The numbers that follow are not calculations or measurements: all are machine-learned estimates of what the specified method would give. Some random noise has been added.

At the ML-r²SCAN level, the interface segregation energy (lowest-energy interface site minus semiconductor bulk site) for Bi at a site normally held by Si sitting between the Tm (hcp) film and the SiGe (110) surface (remark: an idealized interface) is -1.97 eV.
The table lists the ML-r²SCAN segregation energy for Te occupying one Si site at the boundary between Si (111) and a film of Bi (remark: an idealized interface) as -1.7 eV.
The table lists the ML-r²SCAN best-site segregation energy (interface minus semiconductor interior) for the Na_i defect sitting between the La5Si3 film and the Ge (111) surface (remark: an idealized interface) as -1.3 eV.
Modelling the Pd_i defect at the interface that Si (001) forms with Lu5Si3 (relaxed from COD 7222809) (remark: an idealized interface) with ML-r²SCAN, one finds that the interfacial dopant segregation energy is -2.14 eV.
The value we adopt for the ML-r²SCAN segregation energy (energy change on moving the dopant from inside the semiconductor to its most stable interface site) of the Hf5Ge3 (Mn5Si3 type)/Si (110) heterointerface hosting P at a site normally held by Si (remark: an idealized interface) is -1.3 eV.
